amorphous Al76N14Zr10 oxynitride with 37% N by ML-r2SCAN with HSE06's shift (remark: a learned potential made the glass; this method failed a lab check) => predicted Tauc optical gap 3.99 eV
yavapaiite-type BaSn(PO₄)₂ (110) by ML-r2SCAN+rVV10 => ionization energy 7.30 eV
La(001)/Al₂O₃(011̄2) (corundum structure) interface by ML-r2SCAN+rVV10 with HSE06 band edges => Schottky barrier Φn 3.02 eV
hexagonal DyAgSn (112̄1) in P6̄2m by ML-r²SCAN => ΔE_Cl* (r2SCAN) -2.79 eV
YSi deposited on diamond(110) by ML-r2SCAN with HSE06 band edges (remark: this method failed a lab check) => Schottky barrier Φn 4.22 eV
β-AlGaO₃/β-Ga₂O₃ heterostructure on a (010) β-Al₁.₂₅Ga₀.₇₅O₃ substrate by an ML model of a dielectric-dependent hybrid with spin–orbit coupling (remark: this method failed a lab check) => VBM of β-AlGaO₃ relative to β-Ga₂O₃ -0.01 eV
tetragonal LaZn₄Ge₃ in P4/mmm by ML-r²SCAN => elastic shear modulus 33.2 GPa
cubic Laves phase PrPt₂(111)/orthorhombic Ge₂ON₂(110) interface by ML-r2SCAN+rVV10 (remark: this method failed a lab check) => work of interfacial separation 3.06 J m⁻²
cubic strontium sulphide in F4̄3m, Sᵢ defect by ML-HSE (remark: further charges may be stable) => (+/0) thermodynamic transition level above the valence band edge 0.51 eV
crystalline LaW/Al₂O₃ interface, interfacial oxygen 4.5 nm⁻² by ML-r²SCAN (remark: a learned potential made the glass; this method failed a lab check) => effective work function (EWF) 2.99 eV
rhombohedral GdIrF₆ in R3̄, Ir and Gd on each other's sites, charge: 0 by ML-r²SCAN => total energy change on exchanging the positions of two nearby atoms 0.83 eV
BaNi2Sb2 in I4/mmm, neutral Ni vacancy, Ni-rich by ML-r²SCAN => E_form 0.20 eV